Surrogate-model predictions:

amorphous 43.8ZnO-37.9SiO2-14.2In2O3-4.1Al2O3 (mol%) by ML-r²SCAN (remark: a learned potential made the glass) => static dielectric constant 10
hexagonal CdS(10-10)/cubic BaS(100) by ML-r²SCAN+rVV10 with HSE06 band edges => valence offset (film less substrate) 0.1 eV
cubic Au3VTe4 (P-43m), Au self-interstitial (Au_i) by ML-HSE06 (remark: further charges may be stable) => transition level above valence band (0/-1) 0.8 eV
monolayer InSe on AuAl2(111) by ML-r²SCAN+rVV10 with HSE06 band edges (remark: this method failed a lab check) => electron barrier 0.2 eV
TiAl/diamond(100) by ML-r²SCAN with HSE06 band edges (remark: this method failed a lab check) => electron barrier 3.8 eV
largely disordered Ta3Ir on top of ZrO2, with 4.5 interfacial O atoms per nm² by ML-r²SCAN (remark: a learned potential made the glass) => unrelaxed work of separation 3.9 J/m²
β-(Al0.375Ga0.625)2O3/β-(Al0.625Ga0.375)2O3 heterojunction (substrate: β-Al0.75In0.5Ga0.75O3(−201)) by an ML model of a dielectric-dependent hybrid + spin-orbit coupling (remark: this method failed a lab check) => hole barrier from the first layer into the second 0.2 eV
tetragonal ZnBe4O5 (I-4), O self-interstitial (O_i) by ML-HSE06 (remark: further charges may be stable) => transition level above valence band (+1/0) 0.8 eV
triclinic Ba3SrMg4Cd4P8 (P1), evaluated at temperature T = 300 K by ML-r²SCAN+rVV10 => isotopically pure lattice thermal conductivity 2.1 W/(m K)
(010) triclinic CoYF3 surface (P-1), from the bulk band edges by ML-HSE06 => ionization energy 4.5 eV
monoclinic Ba2CaAl2P4 (C2/m), Ho-on-Ca substitution (HoCa), at the chemical potential limit most favorable to the defect by ML-r²SCAN+rVV10 with HSE06 band edges (remark: further charges may be stable) => formation energy with Fermi level in mid gap -0.3 eV
TiC(100)/1L WSi2N4 contact by ML-r²SCAN+rVV10 with HSE06 band edges (remark: this method failed a lab check) => electron barrier 1.4 eV